Machine-learning estimates, not calculations

Formula	Space group	System	Method	Remark	Result
diamond cubic Si	Fd-3m	Sb on Si's site next to interstitial Fe	estimated HSE06	shallow levels aren't counted	(2+/+) level relative to the valence band maximum 0.34 eV
4H-SiC	P63mc	nearest-neighbor Bi(Si)–Sb(C) pair	ML-HSE06	shallow levels aren't counted	(2+/0) level relative to the valence band maximum 1.81 eV
baddeleyite (ZrO2)	-	nearest-neighbor K(Zr)–Si(Zr) pair	ML-HSE06	shallow levels aren't counted	(+/-) level relative to the valence band maximum 1.08 eV
anatase TiO2	I41/amd	nearest-neighbor P(O)–H(i) pair	ML-HSE06	shallow levels aren't counted	(8+/6+) level relative to the valence band maximum 1.68 eV
α-Al2O3	R-3c	nearest-neighbor B(Al)–Ca(Al) pair	ML-HSE06	shallow levels aren't counted	(+/0) level relative to the valence band maximum 0.88 eV